Estimates only: a machine-learned model predicted what each named method would give, and no value below is a calculation or measurement. Some random noise has been added.

Based on ML-HSE06, the defect-pair binding energy for monolayer WSe2 containing a single Si atom replacing Se and one Ru atom adsorbed on the sheet as nearest neighbours (remark: all defects neutral) is estimated at 2.6 eV.
Property: segregation energy (dopant energy at the best interface site minus that inside the semiconductor); system: an interface between Cu3Se2 and Si(001) containing one B atom in an interstitial position (remark: an idealized interface); ML-r2SCAN value: -2.9 eV.
If ML-r2SCAN is used for Mn at an interstitial site where PdSi meets Ge(001) (remark: an idealized interface), the resulting interfacial segregation energy is about -2.09 eV.
Turning to Zn at an interstitial site at the plane of contact between TaRh3 (relaxed from COD 1537859) and Si(001) (remark: an idealized interface), the ML-r2SCAN dopant segregation energy amounts to about -1.7 eV.
In the ML-HSE06 description of a vacant Mo site adjacent to a single Re atom replacing Te in monolayer MoTe2, the pair dissociation energy (energy needed to split the neutral pair into isolated neutral defects) is 2.66 eV.
In this work, the neutral binding energy (referenced to the two isolated neutral defects, positive if pairing is favoured) for the 1NN complex of the Mo interstitial with an extra Fe atom between lattice sites in Ge (Fd-3m) at the ML-HSE06 level is 1.8 eV.
For an interstitial Na atom bound to a vacancy decorated with two S on adjacent substitutional sites in germanium, the sequential binding energy (energy with which the preformed neutral cluster holds one further neutral interstitial) expected from ML-HSE06 is 2.8 eV.
The entry for the BiZnV cluster in silicon records the ML-HSE06 overall cluster binding energy (all species neutral, positive when more stable than the fully separated parts) as about 4.3 eV.
[ML-HSE06] The attachment energy (one extra neutral interstitial joining a neutral cluster, positive if bound) for interstitial S added to a vacancy whose nearest neighbours include four As in Ge (Fd-3m) is 0.8 eV.
With exchange and correlation described by ML-r2SCAN, the solute segregation energy (energy with the dopant at its preferred interface site less that with it in the semiconductor) for Zn at a site normally held by Si placed at the ScP-on-Si(001) interface (remark: an idealized interface) is -2.0 eV.
For a complex of Li substituting for Ge and one Al atom in place of a host Ge atom at nearest-neighbour separation in quartz-type GeO2 (remark: all defects neutral), we find the ML-HSE06 binding energy to be 1.77 eV.
The table lists the ML-HSE06 defect-pair binding energy (all species neutral, positive for attraction) for the H interstitial as a nearest neighbour of an interstitial Cl atom in wurtzite BeO as about 4.08 eV.
Evaluating the defect-pair binding energy (all species neutral, positive for attraction) for the first-neighbour pair formed by the Nb_i defect and Na substituting for Ge in germanium with ML-HSE06 gives about 2.8 eV.
Applied to a pair of adjacent defects in monolayer MoSe2 comprising Sb at a site normally held by Se and an extra Mn atom on the monolayer, ML-HSE06 gives the pair binding energy (energy of the isolated neutral defects minus that of the neutral pair) as about 0.8 eV.
Going by ML-HSE06, the trapping energy (energy released when the neutral cluster binds one more neutral interstitial) for the Pd interstitial held at the dopant-decorated vacancy Sn3V in Ge (Fd-3m) should be about 2.4 eV.
This section concerns the Al(111)/N-ended antiperovskite-type Ti3AlN(001) junction incorporating O at a dose of 7.1e14 cm^-2 (remark: not checked against measurements), whose relaxed adhesion energy (work per area to split the interface, minimized over which surface keeps the impurity) in ML-r2SCAN is 0.7 J/m².
